Machine-learning estimates, not calculations

crystal	theory	remark	result
Fm-3m TiC(100)/F-43m YNiSb(110) junction	surrogate r2SCAN+rVV10	this method failed a lab check: work of separation	work of interfacial separation 1.9 J m-2
Pm-3m LuMg(110)/I4/mmm TiAl3(001) junction	surrogate r2SCAN+rVV10	-	work of interfacial separation 2.9 J m-2
Pbam PbZrO3(001) on I-4 ZnIn2Te4(100)	surrogate r2SCAN+rVV10	-	work of interfacial separation 0.4 J m-2
Pbam Y4C5(100) on P42/mnm GeO2(110)	surrogate r2SCAN+rVV10	this method failed a lab check: work of separation	work of interfacial separation 1.9 J m-2
Rh(111) bonded to Pd2Si(0001)	surrogate r2SCAN+rVV10	this method has passed no lab check, and failed one on pairs that react	work of separation (WoS) 3.6 J m-2
Pnma NiSi(011) on Pnma Ca2GeO4(100)	surrogate r2SCAN+rVV10	this method failed a lab check: work of separation	work of interfacial separation 1.4 J m-2
Fd-3m YIr2(100)/Fd-3m Si(100) junction	surrogate r2SCAN+rVV10	this method failed a lab check: work of separation	work of interfacial separation 4.8 J m-2
Fd-3m Bi2Ir2O7(110)/Fd-3m Y2Ti2O7(110) junction	surrogate r2SCAN+rVV10	this method failed a lab check: work of separation	work of interfacial separation 2.3 J m-2
Cmcm KCuO2(110)/P63/m Ba4Ta2O9(0001) junction	surrogate r2SCAN+rVV10	-	work of interfacial separation 0.9 J m-2
I4/mmm NbGa3(001)/P42/n Zr3Si(100) junction	surrogate r2SCAN+rVV10	-	work of interfacial separation 3.3 J m-2
Ir(001) bonded to YF3(001)	surrogate r2SCAN+rVV10	this method failed a lab check: a work of adhesion's change between two substrates	work of separation (WoS) 0.9 J m-2
Pm-3m FeNi3(111) on F-43m CdSe(100)	surrogate r2SCAN+rVV10	this method failed a lab check: work of separation	work of interfacial separation 1.9 J m-2